β-Al0.75In0.5Ga0.75O3/β-Al0.5Ga1.5O3 on a (010) β-Al0.25Ga1.75O3 substrate by an ML model of a dielectric-dependent hybrid with spin–orbit coupling (remark: this method failed a lab check) -> conduction band offset ΔE_c (positive if lower in the first layer) 0.57 eV
K0.5Na0.5TaO3/LaSc0.5In0.5O3 on a (001) KTaO3 substrate by an ML model of a dielectric-dependent hybrid with spin–orbit coupling (remark: this method failed a lab check) -> conduction band offset ΔE_c (positive if lower in the first layer) 2.83 eV
La0.5Y0.5Al0.5In0.5O3/K0.5Na0.5SbO3 on Ba0.5Pb0.5TiO3(001) by an ML model of a dielectric-dependent hybrid with spin–orbit coupling (remark: this method failed a lab check) -> conduction band offset ΔE_c (positive if lower in the first layer) -4.04 eV
β-Al0.25In0.25Ga1.5O3/β-AlGaO3 on a (010) β-Al1.5In0.25Ga0.25O3 substrate by an ML model of a dielectric-dependent hybrid with spin–orbit coupling (remark: this method failed a lab check) -> conduction band offset ΔE_c (positive if lower in the first layer) 1.19 eV
β-Al0.75Ga1.25O3/β-Al1.25In0.5Ga0.25O3 on a (010) β-Al0.25Ga1.75O3 substrate by an ML model of a dielectric-dependent hybrid with spin–orbit coupling (remark: this method failed a lab check) -> conduction band offset ΔE_c (positive if lower in the first layer) -0.43 eV
β-AlIn0.25Ga0.75O3/β-Al1.5In0.25Ga0.25O3 on β-Sc2O3(001) by an ML model of a dielectric-dependent hybrid with spin–orbit coupling (remark: this method failed a lab check) -> conduction band offset ΔE_c (positive if lower in the first layer) 0.36 eV
SrHf0.25Ti0.75O3/LaScO3 on a (001) LaInO3 substrate by an ML model of a dielectric-dependent hybrid with spin–orbit coupling (remark: this method failed a lab check) -> conduction band offset ΔE_c (positive if lower in the first layer) 2.37 eV
La0.5Y0.5Al0.5In0.5O3/LaSc0.5Lu0.5O3 on a (001) SrTiO3 substrate by an ML model of a dielectric-dependent hybrid with spin–orbit coupling (remark: this method failed a lab check) -> conduction band offset ΔE_c (positive if lower in the first layer) 0.38 eV
PbSnO3/K0.5Ag0.5NbO3 on PbTiO3(001) by an ML model of a dielectric-dependent hybrid with spin–orbit coupling (remark: this method failed a lab check) -> conduction band offset ΔE_c (positive if lower in the first layer) -0.68 eV
β-Al0.25Ga1.75O3/β-Ga2O3 on a (001) β-Al0.75Ga1.25O3 substrate by an ML model of a dielectric-dependent hybrid with spin–orbit coupling (remark: this method failed a lab check) -> conduction band offset ΔE_c (positive if lower in the first layer) -0.20 eV
β-Al1.25In0.25Ga0.5O3/β-Al0.75In0.25GaO3 on β-Ga2O3(001) by an ML model of a dielectric-dependent hybrid with spin–orbit coupling (remark: this method failed a lab check) -> conduction band offset ΔE_c (positive if lower in the first layer) -0.22 eV
Na0.5Ag0.5TaO3/CaSnO3 on a (001) PbSnO3 substrate by an ML model of a dielectric-dependent hybrid with spin–orbit coupling (remark: this method failed a lab check) -> conduction band offset ΔE_c (positive if lower in the first layer) -0.01 eV